Estimates for ideal, clean interfaces

When L12 NbRh3(111)/cubic BaS(100) is calculated with estimated r2SCAN+rVV10 (remark: this method failed a lab check: work of separation), the ideal work of separation is 1.4 J m⁻².